At the ML-DFT-r2SCAN level, La2O2(SO4) [C2/c] shows a distance to the next valence band of 0.001 eV.
At the ML-r2SCAN+rVV10 level, the vanadium telluride VTe2 [C2/m] shows a mean phonon frequency of 131 cm-1.
According to ML-DFT-r2SCAN, Ti3Pt25 intermetallic [P2/m] has a plasmonic quality −ε1/ε2 at 633 nm of 0.46.
According to ML-r2SCAN+U+rVV10 shifted to the HSE06 gap, Rb2CrI2Cl2 [Cmce] has an onset of direct absorption at 10 per μm of 3.18 eV.
At the ML-DFT-r2SCAN level, Sc8Nb4V12Si5Ge15 [Ibam] shows a rms Fermi velocity of 1.84 ×10⁵ m/s.
According to ML-r2SCAN+rVV10 and r2SCAN, the strontium barium arsenide SrBaAs2 [P-62m] has a largest shear d of 4.8 pC/N.
At the ML-DFT-r2SCAN level, Y2CoCu3Ga4 intermetallic [P-1] shows an absorption of a small sphere in water (700 to 1350 nm) of 5.00 μm²/μm³.
At the ML-DFT-r2SCAN level, Na2HfZrO2N2 [P4/mmm] shows an electron mass (along c) of 3.4 m_e.
According to ML-r2SCAN+rVV10 shifted to the HSE06 gap, C12H8N6O2S [C2/c] has a predicted onset above band gap of 0.057 eV.
At the ML-DFT-r2SCAN level, Fe7Ga12Al12 intermetallic [Pm-3] shows a Poisson ratio of 0.234.
At the ML-DFT-r2SCAN level, Y2Ti4Al3B3 [C2/c] shows a highest plasma frequency of 2.60 eV.
At the ML-r2SCAN+D4 level, Sb2P2S3 [R-3m] shows a Young's modulus of 47.3 GPa.